formula & functional & interface energy [J/m²] \\
\hline
film of VN on AlN(10-10) & ML-r2SCAN & 1.88 \\